Compound  Functional  Remark  Result
Si0.46875Ge0.4375Sn0.09375/Si0.875Ge0.03125Sn0.09375 on Si0.25Ge0.75(001)  ML-HSE06 with spin–orbit coupling  this method failed a lab check  conduction band lineup (Si$_{0.875}$Ge$_{0.03125}$Sn$_{0.09375}$ measured from Si$_{0.46875}$Ge$_{0.4375}$Sn$_{0.09375}$) -0.3 eV
In$_{0.25}$Ga$_{0.75}$As$_{0.3125}$P$_{0.6875}$/Al$_x$Ga$_{1-x}$P (x = 0.3125) (substrate: GaAs(001))  ML-HSE06 with spin–orbit coupling  this method failed a lab check  conduction band lineup (Al$_{0.3125}$Ga$_{0.6875}$P measured from In$_{0.25}$Ga$_{0.75}$As$_{0.3125}$P$_{0.6875}$) -0.2 eV
In$_{0.625}$Al$_{0.25}$Ga$_{0.125}$As/In$_{0.625}$Ga$_{0.375}$As$_{0.625}$P$_{0.375}$ (substrate: InP(110))  ML-HSE06 with spin–orbit coupling  this method failed a lab check  conduction band lineup (In$_{0.625}$Ga$_{0.375}$As$_{0.625}$P$_{0.375}$ measured from In$_{0.625}$Al$_{0.25}$Ga$_{0.125}$As) -0.1 eV
Al0.875Ga0.125As0.375Sb0.625/InAs0.8125Sb0.1875 on InAs(110)  ML-HSE06 with spin–orbit coupling  this method failed a lab check  conduction band lineup (InAs$_{0.8125}$Sb$_{0.1875}$ measured from Al$_{0.875}$Ga$_{0.125}$As$_{0.375}$Sb$_{0.625}$) -1.2 eV
Hg$_{0.6875}$Cd$_{0.0625}$Mg$_{0.25}$S$_{0.6875}$Te$_{0.3125}$/MgSe$_{1-x}$Te$_x$ (x = 0.25) (substrate: ZnTe(001))  ML-HSE06 with spin–orbit coupling  this method failed a lab check  conduction band lineup (MgSe$_{0.75}$Te$_{0.25}$ measured from Hg$_{0.6875}$Cd$_{0.0625}$Mg$_{0.25}$S$_{0.6875}$Te$_{0.3125}$) 1.6 eV
Al$_{0.8125}$Ga$_{0.1875}$As$_{0.875}$P$_{0.125}$/GaAs (substrate: ZnSe$_{0.9375}$Te$_{0.0625}$(001))  ML-HSE06 with spin–orbit coupling  this method failed a lab check  conduction band lineup (GaAs measured from Al$_{0.8125}$Ga$_{0.1875}$As$_{0.875}$P$_{0.125}$) -0.2 eV
In0.125Ga0.875As/In0.4375Ga0.5625As0.9375P0.0625 on GaAs(001)  ML-HSE06 with spin–orbit coupling  this method failed a lab check  conduction band lineup (In$_{0.4375}$Ga$_{0.5625}$As$_{0.9375}$P$_{0.0625}$ measured from In$_{0.125}$Ga$_{0.875}$As) -0.2 eV
ZnS$_{0.3125}$Se$_{0.1875}$Te$_{0.5}$/Al$_{0.9375}$Ga$_{0.0625}$As$_{0.5}$Sb$_{0.5}$ (substrate: GaAs(001))  ML-HSE06 with spin–orbit coupling  this method failed a lab check  conduction band lineup (Al$_{0.9375}$Ga$_{0.0625}$As$_{0.5}$Sb$_{0.5}$ measured from ZnS$_{0.3125}$Se$_{0.1875}$Te$_{0.5}$) -0.2 eV
In$_{0.9375}$Ga$_{0.0625}$As$_{0.9375}$Sb$_{0.0625}$/In$_x$Ga$_{1-x}$As (x = 0.1875) (substrate: GaSb(001))  ML-HSE06 with spin–orbit coupling  this method failed a lab check  conduction band lineup (In$_{0.1875}$Ga$_{0.8125}$As measured from In$_{0.9375}$Ga$_{0.0625}$As$_{0.9375}$Sb$_{0.0625}$) 0.1 eV
Hg$_x$Zn$_{1-x}$S (x = 0.5625)/AlAs (substrate: GaAs(001))  ML-HSE06 with spin–orbit coupling  this method failed a lab check  conduction band lineup (AlAs measured from Hg$_{0.5625}$Zn$_{0.4375}$S) 1.1 eV
In$_x$Ga$_{1-x}$As (x = 0.6875)/AlAs$_{1-x}$Sb$_x$ (x = 0.5) (substrate: GaAs(001))  ML-HSE06 with spin–orbit coupling  this method failed a lab check  conduction band lineup (AlAs$_{0.5}$Sb$_{0.5}$ measured from In$_{0.6875}$Ga$_{0.3125}$As) 0.6 eV
Si$_{1-x}$Ge$_x$ (x = 0.78125)/Zn$_x$Mg$_{1-x}$S (x = 0.375) (substrate: Si(001))  ML-HSE06 with spin–orbit coupling  this method failed a lab check  conduction band lineup (Zn$_{0.375}$Mg$_{0.625}$S measured from Si$_{0.21875}$Ge$_{0.78125}$) 0.2 eV
Ge$_{1-x}$Sn$_x$ (x = 0.125)/Si$_{1-x}$Ge$_x$ (x = 0.59375) (substrate: Si$_{0.25}$Ge$_{0.75}$(001))  ML-HSE06 with spin–orbit coupling  this method failed a lab check  conduction band lineup (Si$_{0.40625}$Ge$_{0.59375}$ measured from Ge$_{0.875}$Sn$_{0.125}$) -0.1 eV
Al0.1875Ga0.8125As/Al0.375Ga0.625As on GaSb(110)  ML-HSE06 with spin–orbit coupling  this method failed a lab check  conduction band lineup (Al$_{0.375}$Ga$_{0.625}$As measured from Al$_{0.1875}$Ga$_{0.8125}$As) 0.2 eV
In$_{0.5}$Ga$_{0.5}$As$_{0.0625}$Sb$_{0.9375}$/In$_{0.5625}$Ga$_{0.4375}$As$_{0.5}$Sb$_{0.5}$ (substrate: GaSb(001))  ML-HSE06 with spin–orbit coupling  this method failed a lab check  conduction band lineup (In$_{0.5625}$Ga$_{0.4375}$As$_{0.5}$Sb$_{0.5}$ measured from In$_{0.5}$Ga$_{0.5}$As$_{0.0625}$Sb$_{0.9375}$) -0.4 eV
Si0.28125Ge0.71875/Si0.21875Ge0.78125 on Ge(001)  ML-HSE06 with spin–orbit coupling  this method failed a lab check  conduction band lineup (Si$_{0.21875}$Ge$_{0.78125}$ measured from Si$_{0.28125}$Ge$_{0.71875}$) 0.1 eV